Estimates, from a fitted model

Each compound, then its ML-estimated work function [eV]
Ce1.67Sb0.33Te1.85Se1.15 is 4.1
CuBi(NbSe3)2 is 5.2
CoSbSe3 is 5.1
La0.88Sr0.12B6 is 2.6
SrCu6 is 3.3
La0.68Sr0.32B6 is 2.5
In7Se10 is 4.9
SmAs2S6Br is 5.1